* CsMgZnPo2H4 in P-1: ML-r2SCAN shifted to the HSE06 gap birefringence at 589 nm 0.248